Surrogate-model predictions for real and hypothetical materials.

We ran ML-r2SCAN on ScAlPdO5 (Amm2) and found that its ε_s is 13.3. When BiSc(BS3)2 (R-3) is calculated with ML-r2SCAN, the ε_s is 20.6.